| formula | symmetry | functional | result |
|---|---|---|---|
| LaY3Lu4O12 | Pm | ML-r2SCAN | vibrational free energy (200 K) 41.4 meV/atom |
| Br3Sc | R-3, rhombohedral | ML-r²SCAN and r²SCAN+rVV10 | electronic polarisability 13.6 Å³ per formula unit |
| Ga5O12Tm3 | Ia-3d, cubic | ML-r2SCAN | birefringence 0.000 |
| CaO5PtY2 | P4/mbm, tetragonal | ML-r²SCAN shifted to the HSE06 gap | onset of direct absorption at 10 per μm 4.60 eV |
| FeLaN2 | P3_121, trigonal | ML-r2SCAN | electron density of states mass 3.9 m_e |
| Ag2Se3Zr | Cmcm, orthorhombic | ML-r²SCAN+rVV10 and r²SCAN | electron polaron binding 24 meV |
| C7H8CuN4S2 | P-1, triclinic | ML-r²SCAN+rVV10 | distance to the next valence band 0.069 eV |
| CMg2N4Ti | Pm, monoclinic | ML-r²SCAN+rVV10 shifted to the HSE06 gap | birefringence at 589 nm 0.65 |